Approximate values from a learned model for real and hypothetical materials (not simulated directly):

With ML-r²SCAN+rVV10 with HSE06 band edges, we obtain for P4/nmm PrSF(001) on Pm-3m SrTiO3(100) (remark: 4f levels left out) a hole barrier from PrSF into SrTiO3 of -0.01 eV.
Calculations on R-3 ZnPdF6(01-12) on F-43m BeSe(100) with ML-r²SCAN+rVV10 with HSE06 band edges yield a hole barrier from ZnPdF6 into BeSe of -2.70 eV.
Calculations on a Fm-3m CaSe(100)/Fm-3m Rb2SnCl6(110) heterostructure with ML-r²SCAN+rVV10 with HSE06 band edges yield a hole barrier from CaSe into Rb2SnCl6 of 3.25 eV.
With ML-r²SCAN+rVV10 with HSE06 band edges, we obtain for an Imma MgB7(011)/Fm-3m CaTe(100) heterostructure a hole barrier from MgB7 into CaTe of 0.20 eV.
With ML-r²SCAN+rVV10 with HSE06 band edges, we obtain for a P4_2/mnm SnO2(101)/I4/mcm BaTe2(101) heterostructure a hole barrier from SnO2 into BaTe2 of -2.82 eV.
With ML-r²SCAN+rVV10 with HSE06 band edges, we obtain for a P3_121 Te(10-10)/P4/mmm K2PtCl4(100) heterostructure a hole barrier from Te into K2PtCl4 of 1.10 eV.
Calculations on Pm-3m KMgF3(100) on P63/mmc LaSeF(10-10) with ML-r²SCAN+rVV10 with HSE06 band edges yield a hole barrier from KMgF3 into LaSeF of -4.15 eV.
With ML-r²SCAN+rVV10 with HSE06 band edges, we obtain for a P-3m1 La2O3(01-11)/Fd-3m C(110) heterostructure a hole barrier from La2O3 into C of -0.89 eV.
Calculations on a Fm-3m NaF(100)/Pn-3m Cu2O(110) heterostructure, fit 2 with ML-r²SCAN+rVV10 with HSE06 band edges yield a hole barrier from NaF into Cu2O of -4.69 eV.
Calculations on a R-3 MgTiO3(01-12)/Pm-3m BaZrO3(100) heterostructure with ML-r²SCAN+rVV10 with HSE06 band edges yield a hole barrier from MgTiO3 into BaZrO3 of -0.40 eV.
Calculations on P-62m SrP(10-10) on P42/mnm MnF2(110) with ML-r²SCAN+rVV10 with HSE06 band edges yield a hole barrier from SrP into MnF2 of 2.67 eV.
Calculations on a P2/c InNbO4(110)/Fd-3m Si(110) heterostructure, fit 2 with ML-r²SCAN+rVV10 with HSE06 band edges yield a hole barrier from InNbO4 into Si of -3.51 eV.
Calculations on R-3c RhF3(10-14) on P31c Ge3N4(10-10) with ML-r²SCAN+rVV10 with HSE06 band edges yield a hole barrier from RhF3 into Ge3N4 of -0.40 eV.
Calculations on an I4/m Ga2Te5(101)/Pmn2_1 Ag3PS4(110) heterostructure with ML-r²SCAN+rVV10 with HSE06 band edges yield a hole barrier from Ga2Te5 into Ag3PS4 of 0.34 eV.
Calculations on a R-3m YOF(0001)/R-3c Al2O3(0001) heterostructure with ML-r²SCAN+rVV10 with HSE06 band edges yield a hole barrier from YOF into Al2O3 of -0.40 eV.
Calculations on a Fm-3m PbS(100)/P2_1/m V2O5(001) heterostructure with ML-r²SCAN+rVV10 with HSE06 band edges yield a hole barrier from PbS into V2O5 of 2.54 eV.
With ML-r²SCAN+rVV10 with HSE06 band edges, we obtain for a Pnma YScO3(100)/Fm-3m CsF(100) heterostructure a hole barrier from YScO3 into CsF of 2.63 eV.
Calculations on P4/nmm SrTiN2(001) on Fd-3m ZnGa2O4(100) with ML-r²SCAN+rVV10 with HSE06 band edges yield a hole barrier from SrTiN2 into ZnGa2O4 of 3.00 eV.
With ML-r²SCAN+rVV10 with HSE06 band edges, we obtain for Fm-3m Rb2TeCl6(110) on Pm-3m SrTiO3(100) a hole barrier from Rb2TeCl6 into SrTiO3 of -0.08 eV.
With ML-r²SCAN+rVV10 with HSE06 band edges, we obtain for a Cmcm SnSe(010)/C2/c Li3TaO4(001) heterostructure a hole barrier from SnSe into Li3TaO4 of 3.55 eV.
Calculations on a P3_121 Se(10-10)/Fd-3m Ge(100) heterostructure, fit 4 with ML-r²SCAN+rVV10 with HSE06 band edges yield a hole barrier from Se into Ge of -0.62 eV.
With ML-r²SCAN+rVV10 with HSE06 band edges, we obtain for Pm-3m BaSnO3(100) on P63mc CdSe(11-20) a hole barrier from BaSnO3 into CdSe of -1.70 eV.
Calculations on an Immm CsO(011)/P-4m2 Ga2AsP(112) [zincblende (110)] heterostructure with ML-r²SCAN+rVV10 with HSE06 band edges yield a hole barrier from CsO into Ga2AsP of 0.61 eV.
With ML-r²SCAN+rVV10 with HSE06 band edges, we obtain for P-6m2 InSe(0001) on Pnma MoO3(100) a hole barrier from InSe into MoO3 of 2.96 eV.